Estimated by a model fitted to DFT

We ran ML-predicted DFT-HSE06 on Fe on Hf's site next to Nb on Hf's site in monoclinic HfO2 (P21/c) and found that its E_bind (E_F at the CBM, positive means attraction) is -0.33 eV.